Machine-learning estimates for materials that may not exist:

Calculations on Ba3Ca9Sn8P16 (space group Cc) with ML-r²SCAN+rVV10 and r²SCAN yield an effective mass of the hole polaron of 1.2 m₀.
Calculations on Sn2Cd2TeSe3 (space group C2) with ML-r²SCAN+rVV10 and r²SCAN yield an effective mass of the hole polaron of 0.5 m₀.
Calculations on PdTiGe (space group F-43m) with ML-r²SCAN yield an effective mass of the hole polaron of 1.2 m₀.
Calculations on Sc2CuAgS4 (space group I-42m) with ML-r²SCAN yield an effective mass of the hole polaron of 1.9 m₀.
With ML-r²SCAN, we obtain for V6MgBa2Si3O24 (space group P-3) an effective mass of the hole polaron of 13 m₀.
With ML-r²SCAN, we obtain for Mn3Na2O4 (space group Immm) an effective mass of the hole polaron of 6 m₀.
With ML-r²SCAN+rVV10 and r²SCAN, we obtain for AlSiS3 (space group P-31m) an effective mass of the hole polaron of 1.9 m₀.
Calculations on RaMgVO4 (space group Cmcm) with ML-r²SCAN yield an effective mass of the hole polaron of 11 m₀.
Calculations on Al2CaN2 (space group R-3m) with ML-r²SCAN+rVV10 and r²SCAN yield an effective mass of the hole polaron of 0.5 m₀.
Calculations on CdAg2GeS4 (space group I-42m) with ML-r²SCAN+rVV10 and r²SCAN yield an effective mass of the hole polaron of 1.0 m₀.
Calculations on VSr2N3 (space group C2/c) with ML-r²SCAN yield an effective mass of the hole polaron of 2.7 m₀.
Calculations on ScZn2SbO6 (space group R3) with ML-r²SCAN yield an effective mass of the hole polaron of 10 m₀.
Calculations on Ca7MgO16 (space group P1) with ML-r²SCAN yield an effective mass of the hole polaron of 9 m₀.
With ML-r²SCAN+rVV10 and r²SCAN, we obtain for VAg2LiS4 (space group Pmn2_1) an effective mass of the hole polaron of 1.1 m₀.
With ML-r²SCAN, we obtain for ZnSr2SiS5 (space group P2_1/c) an effective mass of the hole polaron of 3.1 m₀.
Calculations on BeS (space group R3m) with ML-r²SCAN yield an effective mass of the hole polaron of 1.1 m₀.
With ML-r²SCAN, we obtain for GeMo2O8 (space group P2/c) an effective mass of the hole polaron of 7 m₀.
With ML-r²SCAN, we obtain for ZnBe3O4 (space group R3m) an effective mass of the hole polaron of 4 m₀.
With ML-r²SCAN, we obtain for W2Si3 (space group Pbcn) an effective mass of the hole polaron of 0.6 m₀.
With ML-r²SCAN+rVV10 and r²SCAN, we obtain for BaNa2GeSeS3 (space group P1) an effective mass of the hole polaron of 2.4 m₀.
With ML-r²SCAN, we obtain for AlLuW2O8 (space group P1) an effective mass of the hole polaron of 9 m₀.
With ML-r²SCAN+rVV10 and r²SCAN, we obtain for InSbS (space group Cm) an effective mass of the hole polaron of 0.6 m₀.
With ML-r²SCAN, we obtain for Nd3AlS6 (space group Pnnm) an effective mass of the hole polaron of 1.4 m₀.
With ML-r²SCAN, we obtain for Tb2BaS4 (space group Pnma) an effective mass of the hole polaron of 1.7 m₀.
Calculations on Mg4NaAs3 (space group Imm2) with ML-r²SCAN yield an effective mass of the hole polaron of 0.9 m₀.
With ML-r²SCAN, we obtain for CaRu(BO3)2 (space group R-3) an effective mass of the hole polaron of 5 m₀.
With ML-r²SCAN+rVV10 and r²SCAN, we obtain for Ga2Ag2TeS3 (space group C2) an effective mass of the hole polaron of 0.5 m₀.
With ML-r²SCAN, we obtain for Zn2WS5 (space group P61) an effective mass of the hole polaron of 1.6 m₀.
With ML-r²SCAN+rVV10 and r²SCAN, we obtain for InBr3 (space group Cmcm) an effective mass of the hole polaron of 3.0 m₀.
Calculations on La2Te2S (space group Immm) with ML-r²SCAN yield an effective mass of the hole polaron of 0.8 m₀.
With ML-r²SCAN, we obtain for Cu3VN2S2 (space group Cmm2) an effective mass of the hole polaron of 0.9 m₀.
Calculations on BaLiAs (space group P6_3/mmc) with ML-r²SCAN+rVV10 and r²SCAN yield an effective mass of the hole polaron of 0.4 m₀.